Q: What does ML-DFT (r2SCAN) give for orthorhombic Ga2Rh3Sr3 (Cmcm, No. 63)?
A: The plasmonic quality −ε1/ε2 at 633 nm is 0.17.

Task: estimate the ML-DFT (r2SCAN) result for tetragonal Zn2Rh2Sr (I4/mmm, No. 139).
Answer: plasmonic quality −ε1/ε2 at 633 nm 0.18

Task: estimate the ML-DFT (r2SCAN) result for tetragonal Al4Hf3Sr2Ge (P-4m2, No. 115).
Answer: plasmonic quality −ε1/ε2 at 633 nm 0.06

Q: What does ML-DFT (r2SCAN) give for orthorhombic Sn2AgMg6 (Immm, No. 71)?
A: The plasmonic quality −ε1/ε2 at 633 nm is 0.03.

Q: What does ML-DFT (r2SCAN) give for Ru6PtZn (Cmmm)?
A: The plasmonic quality −ε1/ε2 at 633 nm is 0.44.

Q: What does ML-DFT (r2SCAN) give for trigonal MnSc6S4 (P3_121, No. 152)?
A: The plasmonic quality −ε1/ε2 at 633 nm is 0.23.

Task: estimate the ML-DFT (r2SCAN) result for orthorhombic Mo2VPtB4 (Amm2, No. 38).
Answer: plasmonic quality −ε1/ε2 at 633 nm 0.11

Q: What does ML-r2SCAN+rVV10 give for orthorhombic Y3SrS4 (Cmmm, No. 65)?
A: The plasmonic quality −ε1/ε2 at 633 nm is 3.23.

Task: estimate the ML-DFT (r2SCAN) result for triclinic Ni6Zn3Y6Po2Sb (P1, No. 1).
Answer: plasmonic quality −ε1/ε2 at 633 nm 0.01

Task: estimate the ML-DFT (r2SCAN) result for Cr3In3Ni2Sn6Pd (I-4m2).
Answer: plasmonic quality −ε1/ε2 at 633 nm 0.14

Q: What does ML-DFT (r2SCAN) give for hexagonal PdCu4Te4 (P6_3/mmc, No. 194)?
A: The plasmonic quality −ε1/ε2 at 633 nm is 0.67.

Task: estimate the ML-DFT (r2SCAN) result for cubic PtNi7Zn3Ba3 (F-43m, No. 216).
Answer: plasmonic quality −ε1/ε2 at 633 nm 0.18

Q: What does ML-DFT (r2SCAN) give for rhombohedral Ag2RhSr4 (R-3m, No. 166)?
A: The plasmonic quality −ε1/ε2 at 633 nm is 0.50.

Task: estimate the ML-DFT (r2SCAN) result for Rh2Pd4Zn5 (P2/m).
Answer: plasmonic quality −ε1/ε2 at 633 nm 0.30

Q: What does ML-DFT (r2SCAN) give for hexagonal Al2Ga4Ba3 (P-6m2, No. 187)?
A: The plasmonic quality −ε1/ε2 at 633 nm is 0.08.

Task: estimate the ML-DFT (r2SCAN) result for hexagonal CoRu3 (P6_3/mmc, No. 194).
Answer: plasmonic quality −ε1/ε2 at 633 nm 0.14

Task: estimate the ML-DFT (r2SCAN) result for triclinic Pd3NiZn3Mg2Ce (P1, No. 1).
Answer: plasmonic quality −ε1/ε2 at 633 nm 0.58

Task: estimate the ML-DFT (r2SCAN) result for cubic CuNiSc2 (Fm-3m, No. 225).
Answer: plasmonic quality −ε1/ε2 at 633 nm 0.08

Task: estimate the ML-DFT (r2SCAN) result for monoclinic Ga2RuSr2 (C2/m, No. 12).
Answer: plasmonic quality −ε1/ε2 at 633 nm 0.17

Q: What does ML-DFT (r2SCAN) give for tetragonal Au2Cu2Mg8Y3Ba2 (P-42m, No. 111)?
A: The plasmonic quality −ε1/ε2 at 633 nm is 0.63.

Task: estimate the ML-DFT (r2SCAN) result for orthorhombic TePt2Cu3 (Cmcm, No. 63).
Answer: plasmonic quality −ε1/ε2 at 633 nm 0.21

Q: What does ML-DFT (r2SCAN) give for ScTiCo4Zn2 (P4/mmm)?
A: The plasmonic quality −ε1/ε2 at 633 nm is 0.01.

Task: estimate the ML-DFT (r2SCAN) result for tetragonal InAu6PtBa2 (I4_1/amd, No. 141).
Answer: plasmonic quality −ε1/ε2 at 633 nm 0.18

Task: estimate the ML-DFT (r2SCAN) result for monoclinic Sn4TeN (C2/c, No. 15).
Answer: plasmonic quality −ε1/ε2 at 633 nm 0.05